Source of all values: a machine-learned model estimating the named method's output, not calculations or measurements. Some random noise has been added.

If you need the relaxed work of adhesion for Rh(111) in contact with ZrSiO4(100) (zircon structure) across an interface containing Al impurities at 8.9e14 cm⁻² (remark: not checked against measurements), ML-predicted r2SCAN gives 1.09 J/m2.
Property: interfacial work of separation; system: Ca(001) in contact with WC-ended ζ-Fe2N-type W2C(110) across an interface containing P at a coverage of 1.88 ML (remark: not checked against measurements); ML-predicted r2SCAN value: about 1.7 J/m².
Going by ML-predicted r2SCAN, the relaxed work of adhesion for the Tl(0001)-on-TiC(001) (rock salt structure) interface carrying 6.0e14 N atoms per square centimetre (remark: not checked against measurements) should be 0.9 J/m².
Property: relaxed work of adhesion; system: tetragonal zirconia-type ZrO2(101) covered first with Mn at an areal density of 4.4 nm^-2 and then with Cd(0001) (remark: not checked against measurements); ML-predicted r2SCAN value: 0.7 J/m2.
The ML-predicted r2SCAN prediction for the relaxed film-substrate work of separation of an interface holding 12.2 Mg atoms per square nanometre between Ti(0001) and orthorhombic perovskite-type LaScO3(010) (remark: not checked against measurements) is 1.7 J/m².
At the ML-predicted r2SCAN+rVV10 level, the impurity-modified work of separation for a film of W(110) on anti-CdI2-type Nb2C(0001) with a sheet density of 1.1e15 O atoms per cm² at the interface (remark: this method has passed no lab check, and failed one on pairs that react) is 2.2 J/m2.
Estimated relaxed interfacial work of separation for the W(110)/TiC(001) (rock salt structure) interface after the addition of C at 7.1 atoms per nm² (remark: not checked against measurements) (ML-predicted r2SCAN): 3.3 J/m2.
Method: ML-predicted r2SCAN+rVV10; property: relaxed work of separation; structure: the Mo(110)-on-Sr-ended SrHfO3(010) (orthorhombic perovskite structure) interface carrying H at 6.0 atoms per nm² (remark: this method failed a lab check: a work of adhesion's change between two substrates); value: 0.86 J/m2.
ML-predicted r2SCAN+rVV10 | an overlayer of Os(0001) on C-ended tungsten carbide-type WC(0001) with 6.8 atoms/nm² of O at the buried interface (remark: this method has passed no lab check, and failed one on pairs that react) | work of separation | 1.34 J/m2
Going by ML-predicted r2SCAN+rVV10, the relaxed separation work (lower of the values for leaving the impurity on the film or on the substrate) for Na(110) bonded to TaN-ended TaN(0001) (ε-TaN structure) with an amount of N equivalent to 1.62 ML in between (remark: this method has passed no lab check, and failed one on pairs that react) should be about 0.35 J/m2.
ML-predicted r2SCAN | Cu(001)/MgB2(10-11) (aluminium diboride structure) with S at an areal density of 9.9 nm^-2 between film and substrate (remark: not checked against measurements) | interfacial work of separation (both surfaces relaxed, impurity retained by the one that binds it more strongly) | 1.44 J/m²
Next is Pt3Sn(111) bonded to Pd-ended delafossite-type PdCoO2(0001) with O at an areal density of 7.9 nm^-2 in between (remark: this method has passed no lab check, and failed one on pairs that react), where ML-predicted r2SCAN+rVV10 puts the work of separation (relaxed, with the impurity staying on whichever surface gives the lower energy) at 2.6 J/m².
With exchange and correlation described by ML-predicted r2SCAN, the relaxed work of separation (cost per unit area of detaching the film, with the impurity on the more favourable face) for the RuAl(110)/W-ended WC(0001) (tungsten carbide structure) boundary decorated with B at a coverage of 0.79 ML (remark: not checked against measurements) is 4.35 J/m².
In the ML-predicted r2SCAN+rVV10 description of Au(001)/Sc2O3(110) (bixbyite structure) with 6.6e14 Cl atoms per square centimetre between film and substrate (remark: this method failed a lab check: a work of adhesion's change between two substrates), the relaxed film-substrate work of separation is 1.1 J/m².
In this work, the relaxed separation energy per unit area for an interface holding Mg at a coverage of 0.92 ML between Au(111) and Nb-ended NbB2(0001) (aluminium diboride structure) (remark: not checked against measurements) at the ML-predicted r2SCAN level is about 2.70 J/m2.
